* Sr2VN3 (Cmce): ML-r²SCAN longitudinal sound speed 5.9 km/s